Values estimated by a neural network (not calculations)

the WSi$_2$(110)–ML PtSe$_2$ interface was studied in ML-r2SCAN+rVV10, where its W$_{ad}$ (unrelaxed) equals 1.2 J/m².
Ge$_2$Na$_2$S$_{15}$Si$_4$ in Fdd2 was studied in ML-r2SCAN+rVV10, where its heat of formation equals -0.7 eV atom⁻¹.
Within ML-r2SCAN with HSE06 band edges, F$_\text{O}$ in BaO (barium oxide) in P6$_3$/mmc (remark: further charges may be stable) is found to have a transition level ε(+/0) measured from the VBM of 3.8 eV.
the Ca-Al-In-Sn compound Ca$_2$Al$_8$InSn in P-6m2 was studied in ML-r2SCAN, where its predicted band-gap energy equals 0.0 eV.
Within ML-r2SCAN, SnGe3Te4Se4 in C2221 is found to have a static dielectric constant of 12.
A (10-10)-oriented surface of K-Li-Ac-Bi compound KLi$_2$AcBi$_2$ in P-62m was studied in ML-r2SCAN+rVV10, where its E$_{vac}$ − E$_{VBM}$ equals 3.0 eV.
A (1 0 0)-oriented surface of NaCaP (sodium calcium phosphide) in P4/nmm was studied in an ML model of the study of adsorption in HSE06 (starting from r2SCAN's structures), where its E$_{ad}$ of H using HSE06 equals 0.2 eV.
RbBa4C2ON5 in P1 was studied in ML-HSE06, where its predicted band-gap energy equals 3.4 eV.
A (0 0 1)-oriented surface of Pd-Cu-Ga compound PdCu$_4$Ga$_4$ in I4/mmm was studied in ML-r2SCAN, where its γ$_{surf}$ equals 1.0 J/m².
tantalum zinc oxide glass (Ta$_{0.96}$Zn$_{0.04}$O$_{2.44}$) was studied in ML-r2SCAN with HSE06's shift (remark: a learned potential made the glass; this method failed a lab check), where its predicted E$_g$ (Tauc) equals 4.7 eV.
Within ML-r2SCAN+rVV10 with HSE06 band edges, the Nb(100)/HfPdSn(110) interface (remark: this method failed a lab check) is found to have an n-type barrier height of 0.3 eV.
BBe$_6$N$_4$O$_4$P in P1 was studied in ML-r2SCAN+rVV10, where its heat of formation equals -2.1 eV atom⁻¹.
The (103) surface of MgBeFe2Si4 in P4mm was studied in ML-r2SCAN, where its γ$_{surf}$ equals 1.4 J/m².
Within ML-r2SCAN+rVV10 with HSE06 band edges, Fm-3m NaCl(100) on P21/c SrNb2O6(010) is found to have a valence band offset (NaCl relative to SrNb$_2$O$_6$) of -0.2 eV.
the Ir-Au-Sc compound IrAu$_3$Sc in Cmcm was studied in ML-r2SCAN, where its predicted band-gap energy equals 0.0 eV.
Within ML-r2SCAN+rVV10 with HSE06 band edges, the Td-MoTe$_2$–ML PtTe$_2$ interface (remark: this method failed a lab check) is found to have an n-type barrier height of 0.8 eV.
Within ML-r2SCAN, the (010) surface of Nb6Se in C2/m is found to have an electron work function of 4.0 eV.
Within ML-r2SCAN+rVV10, KN$_3$O$_6$P$_4$ in P6/mmm is found to have a predicted band-gap energy of 5.4 eV.
Within ML-r2SCAN, Mg6Pt5Au in Cmmm is found to have a Drude plasma frequency of 6.7 eV.
Within an ML model of a learned potential, silicon strontium tantalum oxide glass (Si$_{0.76}$Sr$_{0.17}$Ta$_{0.07}$O$_{1.865}$) is found to have a density of 3.0 g/cc.
Within ML-HSE06, Al$_2$Be$_9$Cr$_2$N$_{12}$Si in I-42m is found to have a high-frequency dielectric constant ε$_∞$ of 5.6.
Within ML-r2SCAN+rVV10, Se-Ti-Mg glass (23 at.% Ti and 15 at.% Mg, balance Se) (remark: a learned potential made the glass) is found to have a density of 4.3 g/cc.
Ta-N-W glass (24 at.% N and 21 at.% W, balance Ta, mass density 3.194 g cm⁻³) was studied in ML-r2SCAN+rVV10 (remark: a learned potential made the glass), where its E-modulus equals 399 GPa.
The (10-1) surface of LaHf4N6 in C2/m was studied in an ML model of the study of adsorption in HSE06+D4 (starting from r2SCAN's structures), where its HSE06+D4 adsorption energy of hydrogen equals -0.3 eV.